A fitted model's guesses for materials that may not exist:

According to ML-r2SCAN meta-GGA, a (101)-oriented MoTl2O6 surface (space group P42/mnm, #136) has a surface formation energy of 0.63 J m⁻².
According to ML-r2SCAN meta-GGA, a (133)-oriented Au2Rh2Ba5 surface (space group Cmce, #64) has a surface formation energy of 0.46 J m⁻².